# Neural-network predictions for known or invented materials (not first-principles results)

Q: What does ML-HSE06 + SOC give for a ZnS0.3125Se0.5Te0.1875/AlGaP (25% Al) heterostructure grown on GaAs(001) (remark: this method failed a lab check)?
A: The valence band lineup (ZnS0.3125Se0.5Te0.1875 measured from Al0.25Ga0.75P) is -0.23 eV.

Task: estimate the ML-r²SCAN result for chromium in hexagonal close-packed cobalt at 600 K.
Answer: Gibbs free energy of grain boundary segregation -0.18 eV

Q: What does ML-PBE0 give for a substitutional N impurity at the O site (N_O) in tin dioxide (SnO2) in P42/mnm, no. 136 (remark: further charges may be stable)?
A: The (0/-1) thermodynamic transition level above the valence band edge is 2.91 eV.

Task: estimate the ML-r²SCAN result for Ge0.91Mg0.09O1.91 glass (remark: a learned potential made the glass).
Answer: estimated bandgap energy with band tails included 3.52 eV

Q: What does ML-r²SCAN give for Sc3Ti3VMoN8 in R-3m?
A: The shear modulus is 183 GPa.

Q: What does ML-r²SCAN+rVV10 give for Sn(100) on MoB(110) (α-MoB structure) (remark: this method failed a lab check)?
A: The work of interfacial separation per unit area is 1.98 J m-2.

Q: What does ML-r²SCAN give for NdAu3OF9 in Pca21?
A: The B0 is 45.2 GPa.

Task: estimate the ML-r²SCAN result for a single Nb ↔ Pt site swap in Nb3Pt in Pm-3n, no. 223 (charge: 0).
Answer: ΔE for site exchange of a nearby atom pair 0.70 eV

Q: What does ML-r²SCAN+rVV10 with HSE06 band edges give for monoclinic MoO2(010) on CdZnTe2(112) [zincblende (110)] (remark: this method failed a lab check)?
A: The Schottky barrier Φn is 1.11 eV.

Q: What does ML-r²SCAN+U give for LiZnAlF6 in P42nm?
A: The mh* is 4.0 m0.

Task: estimate the ML-HSE result for interstitial H (H_i) in Co3AgAuF10 in Pa-3, no. 205 (remark: further charges may be stable).
Answer: (0/-1) thermodynamic transition level above the valence band edge 2.07 eV

Task: estimate the ML-r²SCAN result for the (110) surface of CsZnInBi in P212121.
Answer: IP 2.97 eV

Q: What does ML-r²SCAN+rVV10 give for Hf2BeZn3Se9 in P-1, no. 2?
A: The B0 is 41.2 GPa.

Task: estimate the ML-r²SCAN+D3 result for Sb0.05Te0.6Se0.35 glass (remark: a learned potential made the glass).
Answer: estimated energy gap excluding band tails 0.92 eV

Q: What does ML-r²SCAN+rVV10 give for Pd4GeYTe2 in P2/m, no. 10?
A: The estimated band gap is 0.00 eV.

Task: estimate the ML-r²SCAN+rVV10 result for CdInSbS in R3m, no. 160 (at a temperature of 300 K).
Answer: κ_lat without phonon-isotope scattering 6.7 W/m·K